Learned estimates of DFT results

We ran ML-hybrid DFT (HSE06) on Sr4Ca2Zn3Rh3O18 (space group P-1) and found that its predicted bandgap energy is 0.81 eV.
When LaPr8Sm7Te24 (space group P-1) is calculated with ML-r²SCAN+rVV10, the formation energy per atom is -1.71 eV per atom.
We ran ML-HSE06 with spin–orbit coupling on the junction between Zn0.375Mg0.625S0.5Te0.5 and In0.25Al0.75As0.875Sb0.125, coherently strained to (001)-oriented InP (remark: this method failed a lab check) and found that its valence-band offset (first layer minus the second layer) is -0.66 eV.
We ran ML-DFT (r2SCAN) on SnGeTePS2 (space group Cm) and found that its mh is 0.59 m0.